Task: estimate the ML-DFT (r2SCAN) result for Co4 Cu1 Ga3 (space group P4/mmm).
Answer: ω$_p$ 3.66 eV

Task: estimate the ML-DFT (r2SCAN) result for AuLa5Zn4 (space group P4/mmm).
Answer: ω$_p$ 3.71 eV

Task: estimate the ML-DFT (r2SCAN) result for BaPtP2 (space group P2/m).
Answer: ω$_p$ 1.79 eV

Task: estimate the ML-DFT (r2SCAN) result for As4 Co2 Pd2 Ti3 (space group Pm).
Answer: ω$_p$ 1.38 eV